Estimated by a model fitted to DFT

crystal	system	theory	result
SiC	Co on C moving with a neighbouring V_C in the 0 charge state, 4H	estimated HSE06	diffusion barrier 4.57 eV
CaF2	N_F-V_F pair in the -1 charge state, fluorite-type	ML-estimated r2SCAN	energy barrier for diffusion (excluding formation) 1.46 eV